Rough figures, taken from calculations and perturbed at random

| Crystal | Symmetry | System | Method | Remark | Binding energy (positive if they attract) (between neutral defects) [eV] |
|---|---|---|---|---|---|
| monoclinic HfO2 | P21/c | F on O's site next to interstitial N | approximate HSE06 | F_O–N_i can rearrange into a lower defect; N_i can rearrange into a lower defect | 2.9 |